Machine-learning estimates for materials that may not exist:

[ML-r²SCAN] CaSiAs2Pt (C2/m), (010) face: electron work function = 4.16 eV